Machine-learning estimates for known or invented materials

A (112)-oriented surface of CsRb<sub>2</sub>YNb<sub>2</sub>O<sub>8</sub> (Cmcm) (from the bulk band edges) was studied in ML-HSE06, where its ionisation energy equals 6.75 eV.
LaPd4Cu (Cmmm) was studied in ML-r2SCAN, where its bare plasma frequency ω<sub>pl</sub> equals 4.01 eV.
Sb<sub>2</sub>Te<sub>2</sub>O<sub>7</sub> (C2/m) was studied in ML-r2SCAN+rVV10, where its m<sub>h</sub>* equals 1.62 m₀.
I41/a BaWO4(001) on F-43m DyNiSb(100) was studied in ML-r2SCAN+rVV10 (remark: this method failed a lab check), where its work of interfacial separation equals 1.07 J/m².
Within ML-r2SCAN+rVV10, BL CoSb<sub>2</sub>O<sub>3</sub>Br<sub>2</sub> (remark: this method failed a lab check) is found to have an interlayer separation energy of 0.251 J/m².
Within ML-HSE06 with spin–orbit coupling, an Al<sub>0.5</sub>Ga<sub>0.5</sub>Sb/Zn<sub>0.3125</sub>Mg<sub>0.6875</sub>Te heterostructure grown on GaSb(001) (remark: this method failed a lab check) is found to have a conduction band offset E<sub>c</sub>(Zn<sub>0.3125</sub>Mg<sub>0.6875</sub>Te) − E<sub>c</sub>(Al<sub>0.5</sub>Ga<sub>0.5</sub>Sb) of 0.28 eV.
ScTa<sub>3</sub>C<sub>3</sub> (I4<sub>1</sub>32) was studied in ML-r2SCAN, where its ΔE<sub>f</sub> equals -0.76 eV per atom.
Si<sub>0.7</sub>Ca<sub>0.21</sub>Ba<sub>0.09</sub>O<sub>0.94</sub>N<sub>0.506</sub> glass was studied in ML-r2SCAN with HSE06's shift (remark: a learned potential made the glass; this method failed a lab check), where its predicted E<sub>g</sub> (Tauc) equals 5.16 eV.
Ge<sub>32</sub>Si<sub>21</sub>Sb<sub>3</sub>S<sub>44</sub> glass was studied in ML-r2SCAN+rVV10 (remark: a learned potential made the glass), where its formation energy relative to the pure elements equals -0.28 eV per atom.
Within ML-r2SCAN+rVV10 with HSE06 band edges, GaP(110) [F-43m]/CsPbBr<sub>3</sub>(010) [Pnma] is found to have a valence band offset E<sub>v</sub>(GaP) − E<sub>v</sub>(CsPbBr<sub>3</sub>) of 0.13 eV.
Within ML-r2SCAN, MnCo<sub>5</sub>In<sub>4</sub> (R-3m) is found to have a shear modulus of elasticity of 61 GPa.
78.1HfO<sub>2</sub>-15TiO<sub>2</sub>-7Sc<sub>2</sub>O<sub>3</sub> glass (mol%) was studied in ML-r2SCAN (remark: a learned potential made the glass), where its DC dielectric constant equals 20.5.
Within ML-r2SCAN+rVV10 with HSE06 band edges, WP<sub>2</sub>(111) [Cmc2<sub>1</sub>]/In<sub>4</sub>Se<sub>3</sub>(010) [Pnnm] (remark: this method failed a lab check) is found to have an n-type SBH of 0.25 eV.
The (0001) surface of LaRhTeO6 (P-31c) was studied in ML-r2SCAN, where its surface energy σ equals 1.28 J/m².
an a-Sc<sub>0.8</sub>Nb<sub>0.2</sub>O<sub>1.7</sub> gate dielectric on ML WS<sub>2</sub> was studied in ML-r2SCAN with hybrid band edges (remark: a learned potential made the glass; this method failed a lab check), where its conduction band offset E<sub>c</sub>(Sc<sub>0.8</sub>Nb<sub>0.2</sub>O<sub>1.7</sub>) − E<sub>c</sub>(WS<sub>2</sub>) equals 1.53 eV.
the AlSi/a-ZrO<sub>2</sub> interface, with 4.5 interfacial O atoms per nm² was studied in ML-r2SCAN (remark: a learned potential made the glass), where its ideal work of separation with unrelaxed surfaces equals 3.41 J/m².
Li(110)/Al<sub>2</sub>O<sub>3</sub>(11−20) (corundum structure) was studied in ML-r2SCAN+rVV10 with HSE06 band edges, where its n-type SBH equals 2.28 eV.
Within ML-r2SCAN, the TiSi/a-HfO<sub>2</sub> interface (remark: a learned potential made the glass) is found to have an ideal work of separation with unrelaxed surfaces of 2.34 J/m².
SrY2O4 (Fd-3m) (at 300 K) was studied in ML-r2SCAN, where its phonon thermal conductivity of the isotopically pure crystal equals 13.3 W/(m K).
Within ML-r2SCAN, ZrNiGa3 (Cmmm) is found to have an electrical resistivity at 300 K of 28.5 μΩ-cm.
Within ML-r2SCAN+rVV10, the Mg<sub>3</sub>Te<sub>2</sub>O<sub>5</sub>(OH)<sub>4</sub> homobilayer (parent space group 185) (remark: this method failed a lab check) is found to have an interlayer separation energy of 0.359 J/m².
Ba<sub>7</sub>Zn<sub>3</sub>Si<sub>2</sub>Sb<sub>12</sub>P<sub>6</sub> (I-4m2) was studied in ML-r2SCAN, where its bare plasma frequency ω<sub>pl</sub> equals 2.70 eV.
A dilute Ga impurity in carbon (C) (P6<sub>3</sub>/mmc) was studied in ML-r2SCAN+rVV10, where its solution energy relative to the elemental solute equals 6.91 eV.
Al0.25Ga0.75As0.3125P0.6875/GaSb on Al0.375Ga0.625P(001) was studied in ML-HSE06 with spin–orbit coupling (remark: this method failed a lab check), where its valence band offset E<sub>v</sub>(Al<sub>0.25</sub>Ga<sub>0.75</sub>As<sub>0.3125</sub>P<sub>0.6875</sub>) − E<sub>v</sub>(GaSb) equals -1.71 eV.